# Neural-network predictions (not first-principles results)

ML-r2SCAN+rVV10 run on monoclinic Cs6LaY4ScSe12 (space group P21) finished: effective hole mass for density of states calculations = 2.07 m_e
ML-r2SCAN run on monoclinic La15EuO24 (space group C2) finished: vibrational Helmholtz energy A_vib at 298 K = 10 meV/atom
ML-r2SCAN shifted to the HSE06 gap run on triclinic MgGa2SeO3 (space group P1) finished: ideal solar cell efficiency η (thickness L = 0.5 μm, direct absorption) = 1.8 %
ML-r2SCAN+rVV10 run on RbHf2TaN4 (space group P-6m2) finished: vibrational Helmholtz energy A_vib at 600 K = -63 meV/atom
ML-r2SCAN run on tetragonal Sc6Pa15TiNb2 (space group I4/mmm) finished: small-sphere absorption in water over the 400–700 nm range = 12.0 μm²/μm³
ML-r2SCAN+rVV10 run on Zn(0001) on MgSiN2(010) (β-NaFeO2 structure) (remark: this method failed a lab check) finished: W_ad (capped at 2γ_metal) = 1.01 J m⁻²
ML-r2SCAN + SOC run on rhombohedral CoWN3 (space group R3c) finished: conduction-band spin splitting Δ_c = 70.8 meV
ML-r2SCAN run on Sr2Ag4ZnPt3 (space group P-4m2) finished: ε_2^inter(0.5 eV) = 47